Q: What does ML-r2SCAN+rVV10 give for 49.5HfO2-45.3ZrO2-5.3Al2O3 glass (mol%) (remark: a learned potential made the glass)?
A: The formation energy per atom is -3.65 eV atom⁻¹.

Q: What does ML-r2SCAN give for non-crystalline Fe53B30Ga17 (remark: a learned potential made the glass)?
A: The formation energy per atom is 0.01 eV atom⁻¹.

Q: What does ML-r2SCAN+rVV10 give for 16.3In2O3-31.4ZnO-30.2WO3-22.1SnO2 glass (mol%) (remark: a learned potential made the glass)?
A: The formation energy per atom is -1.91 eV atom⁻¹.

Q: What does ML-r2SCAN+rVV10 give for amorphous Si82Mg13B5 oxynitride with 78% N (remark: a learned potential made the glass)?
A: The formation energy per atom is -1.44 eV atom⁻¹.

Q: What does ML-r2SCAN+rVV10 give for 31.9Al2O3-37TeO2-16.3Bi2O3-14.8GeO2 glass (mol%) (remark: a learned potential made the glass)?
A: The formation energy per atom is -2.07 eV atom⁻¹.

Q: What does ML-r2SCAN+rVV10 give for Al0.59Si0.41O1.37N0.223 glass (remark: a learned potential made the glass)?
A: The formation energy per atom is -2.79 eV atom⁻¹.

Task: estimate the ML-r2SCAN+rVV10 result for amorphous Bi75Te25 oxide (remark: a learned potential made the glass).
Answer: formation energy per atom -1.26 eV atom⁻¹

Q: What does ML-r2SCAN+rVV10 give for 36GeO2-30PbO-21HfO2-13SnO2 glass (mol%) (remark: a learned potential made the glass)?
A: The formation energy per atom is -2.16 eV atom⁻¹.

Task: estimate the ML-r2SCAN+rVV10 result for Si0.74Ca0.11Al0.08B0.07O0.926N0.592 glass (remark: a learned potential made the glass).
Answer: formation energy per atom -2.20 eV atom⁻¹

Q: What does ML-r2SCAN+rVV10 give for amorphous Hf51Al31Si18 oxide (remark: a learned potential made the glass)?
A: The formation energy per atom is -3.43 eV atom⁻¹.

Task: estimate the ML-r2SCAN+rVV10 result for 59.8SiO2-37.1GeO2-3.1P2O5 glass (mol%) (remark: a learned potential made the glass).
Answer: formation energy per atom -2.48 eV atom⁻¹

Q: What does ML-r2SCAN+rVV10 give for Ba38Se48Te14 glass (remark: a learned potential made the glass)?
A: The formation energy per atom is -1.38 eV atom⁻¹.